Rough figures, taken from calculations and perturbed at random

wurtzite GaN (space group P63mc), In on Ga's site next to interstitial Ga | approximate hybrid DFT (HSE06) (remark: the host may rearrange around In_Ga–Ga_i(-1)) | transition level above valence band (+1/-1): 3.76 eV
bixbyite indium oxide (space group Ia-3, no. 206), Zr(In)-Va(O) complex | approximate hybrid DFT (HSE06) | transition level above valence band (+2/+1): 1.76 eV
4H-silicon carbide (space group P6_3mc, no. 186), Va(Si)-O(i) complex | approximate hybrid DFT (HSE06) (remark: v_Si–O_i(0) can rearrange into a lower defect; v_Si–O_i can rearrange into a lower defect) | transition level above valence band (0/-1): 2.06 eV
monoclinic hafnium oxide, La(Hf)-Li(i) complex | approximate hybrid DFT (HSE06) (remark: some electrons of La_Hf–Li_i(-1) may be the host's own; some electrons of La_Hf–Li_i(-2) may be the host's own) | transition level above valence band (-1/-2): 6.12 eV
wurtzite AlN (space group P63mc), Zr on Al's site next to interstitial H | approximate hybrid DFT (HSE06) (remark: at or just beyond a band edge in HSE06) | transition level above valence band (-1/-2): 5.94 eV